According to ML-r2SCAN+rVV10, without spin-orbit coupling, averaged at 300 K, Er<sub>3</sub>CoGaS<sub>7</sub> [P6<sub>3</sub>] has an avg. m<sub>h</sub>* of 3.22 m_0.

At the ML-r²SCAN level, Ra2SrMoO6 [F-43m] shows a valence-band hole effective mass of 2.99 m_0.

According to ML-HSE06 with spin-orbit coupling where it matters, averaged at 300 K, over all directions, Na<sub>4</sub>YPu<sub>3</sub>S<sub>8</sub> [R-3m] has an average effective mass of holes with the HSE06 hybrid functional of 5.2 m_0.

At the ML-r2SCAN+rVV10 level, Cd<sub>6</sub>InSb<sub>4</sub>I<sub>3</sub> [Pm] shows a valence-band hole effective mass of 0.41 m_0.